Rough figures, taken from calculations and perturbed at random.

At the approximate PBE0 level, the transition level (−/3−) above E<sub>v</sub> for a nearest-neighbor P<sub>Si</sub>–C<sub>O</sub> pair in α-quartz SiO<sub>2</sub> (P3<sub>2</sub>21) (remark: C_O–P_Si(-1) is lower with its parts further apart; C_O–P_Si(-3) has rearranged away from the named sites; the host may rearrange around C_O–P_Si(-3); C_O–P_Si(-3) may not be converged; at or just beyond a band edge in HSE06) is about 8.63 eV.
The approximate r2SCAN (Ansatz, on VASP's structure) impurity segregation energy from the bulk for the B dopant occupying Si site 3 in plane 1 of an amorphous Ti<sub>0.50</sub>Si<sub>0.50</sub> contact to Si (4 Ti and 2 Si nearest neighbors, sample 7) is -0.27 eV.
The approximate DFT (r2SCAN) result for the triple acceptor level (2−/3−) above E<sub>v</sub> of C on As's site next to Ga on As's site in zinc-blende GaAs (F-43m) is 0.65 eV.
Using approximate r2SCAN+rVV10 with HSE06 band edges, we find that the ΔE<sub>v</sub> (CuInTe<sub>2</sub> relative to WS<sub>2</sub>) for a CuInTe<sub>2</sub>(103)/WS<sub>2</sub>(0001) heterostructure is about 0.63 eV.
For diffusion of Ni-site Pt via Ni vacancies in orthorhombic NiSi, approximate DFT (r2SCAN) gives the energy of the highest saddle point for an impurity jump as 2.86 eV.
In the case of F (interstitial) at the boundary between the Si<sub>0.5</sub>Ge<sub>0.5</sub> layer and the underlying Si(110) (1.19×10¹⁴ atoms/cm²) (remark: the alloy is an ordered stand-in), the transfer energy from bulk Si to bulk Si<sub>0.5</sub>Ge<sub>0.5</sub> from approximate hybrid DFT (HSE06) is about 0.0 eV.
